A fitted model's guesses for possibly hypothetical materials:

With ML-RPBE, we obtain for the (112) face of DyPt2Ga2 (P4/nmm) a RPBE-calculated nitrogen adsorption energy ΔE_N* of 0.1 eV. With an ML model of the study of adsorption in HSE06+D4 (starting from r2SCAN's structures), we obtain for the (101) face of Ni2AuCo (P4/mmm) a HSE06-D4 Ead of S of -2.0 eV. Calculations on the (12-2) face of Mn3Si9Co (P1) with ML-r2SCAN meta-GGA yield a HCOO adsorption energy (r2SCAN) of -2.3 eV. With ML-RPBE, we obtain for the (0001) face of Zr3Ru4In (R-3m) a RPBE-calculated carbon adsorption energy ΔE_C* of 1.4 eV. Calculations on the (121) face of Zr3B4Al4 (Immm) with ML-RPBE yield a ΔE_ads(CO) at the RPBE level of -1.5 eV. With ML-RPBE, we obtain for the (103) face of Ag2InTe3 (Imm2) a RPBE-calculated hydrogen adsorption energy ΔE_H* of 0.0 eV. With an ML model of the study of adsorption in HSE06 (starting from r2SCAN's structures), we obtain for the (10-10) face of PtCu (P63/mmc) an energy of adsorption of COOH from the Heyd–Scuseria–Ernzerhof (HSE06) functional of -1.0 eV. With ML-RPBE, we obtain for the (10-2) face of La6Ir3Sn (P21/m) a RPBE-calculated oxygen adsorption energy ΔE_O* of -2.4 eV. With ML-RPBE, we obtain for the (110) face of YCoSn2 (Immm) a ΔE_ads(OH) at the RPBE level of -1.2 eV. With ML-r2SCAN meta-GGA, we obtain for the (111) face of Zn (Fm-3m) a H2O adsorption energy (r2SCAN) of -0.2 eV. Calculations on the (121) face of YRhGa (Pnma) with ML-RPBE yield a ΔE_ads(CO) at the RPBE level of -1.5 eV. Calculations on the (1-20) face of Ca5In4AgIrRh5 (P1) with an ML model of the study of adsorption in HSE06+D4 (starting from r2SCAN's structures) yield a HSE06-D4 Ead of O of -0.8 eV. With ML-r2SCAN meta-GGA, we obtain for the (010) face of W2SeO (Cmcm) a ΔE_O* (r2SCAN) of 1.9 eV. Calculations on the (010) face of CuTa2O6 (Pbam) with an ML model of the study of adsorption in HSE06+D4 (starting from r2SCAN's structures) yield an E_ads of OH (HSE06+D4) of 1.7 eV. Calculations on the (105) face of Fe3Si2Ru6Rh (I4mm) with ML-RPBE yield a ΔE_ads(CO) at the RPBE level of -1.8 eV. With an ML model of the study of adsorption in HSE06+D4 (starting from r2SCAN's structures), we obtain for the (221) face of Y4AlS3 (Pm-3m) a HSE06-D4 Ead of H of -0.7 eV. With an ML model of the study of adsorption in HSE06+D4 (starting from r2SCAN's structures), we obtain for the (100) face of Ba2ZnGa3 (Amm2) a HSE06-D4 Ead of H of -0.5 eV. With ML-BEEF-vdW, on RPBE's structures, we obtain for the (20-1) surface of Pd8Ba2As (C2/m) an adsorption energy ΔE_H calculated with the BEEF-vdW functional of -0.5 eV. With an ML model of the study of adsorption in HSE06+D4 (starting from r2SCAN's structures), we obtain for the (001) face of Hf2BiBa2 (I4/mmm) an E_ads of CH3 (HSE06+D4) of 0.4 eV. With an ML model of the study of adsorption in HSE06 (starting from r2SCAN's structures), we obtain for the (105) face of Sr2TiO4 (I4/mmm) an Ead of F using HSE06 of 0.4 eV. Calculations on the (211) face of GaMo3B4 (Amm2) with ML-RPBE yield a RPBE-calculated oxygen adsorption energy ΔE_O* of -0.8 eV. Calculations on the (201) surface of Cu2NbIr5B2 (P4/mbm) with an ML model of the study of adsorption in HSE06+D4 (starting from r2SCAN's structures) yield a HSE06-D4 Ead of H of -1.0 eV. Calculations on the (11-20) face of ZnHfO3 (R-3) with an ML model of the study of adsorption in HSE06+D4 (starting from r2SCAN's structures) yield an E_ads of OH (HSE06+D4) of 1.2 eV. Calculations on the (10-11) face of HgSb2Te4 (R-3m) with an ML model of the study of adsorption in HSE06 (starting from r2SCAN's structures) yield an energy of adsorption of CO from the Heyd–Scuseria–Ernzerhof (HSE06) functional of -0.1 eV. Calculations on the (010) face of Tm2Ga3O4 (Pnma) with an ML model of the study of adsorption in HSE06+D4 (starting from r2SCAN's structures) yield a HSE06-D4 Ead of O of -0.5 eV. Calculations on the (001) face of Cu2CaSnSe4 (I-42m) with an ML model of the study of adsorption in HSE06 (starting from r2SCAN's structures) yield an Ead of O using HSE06 of 2.1 eV. With an ML model of the study of adsorption in HSE06+D4 (starting from r2SCAN's structures), we obtain for the (321) surface of Pd6GaSb (Pm-3) an E_ads of OH (HSE06+D4) of 0.1 eV. Calculations on the (110) face of MgGeAs2 (I-42d) with ML-RPBE yield a RPBE-calculated carbon adsorption energy ΔE_C* of 3.7 eV. With an ML model of the study of adsorption in HSE06+D4 (starting from r2SCAN+rVV10's structures), we obtain for the (001) face of TiTaPb (P4/nmm) a HSE06-D4 Ead of H of 0.1 eV. Calculations on the (10-14) face of Ta2AsSe (R-3m) with an ML model of the study of adsorption in HSE06+D4 (starting from r2SCAN's structures) yield a HSE06-D4 Ead of H of -0.4 eV. With ML-r2SCAN meta-GGA, we obtain for the (10-1) face of NbV2S4 (P21/m) a ΔE_H* (r2SCAN) of 0.3 eV. With ML-r2SCAN meta-GGA, we obtain for the (110) face of Co2NiSi (F-43m) a ΔE_O* (r2SCAN) of -0.3 eV.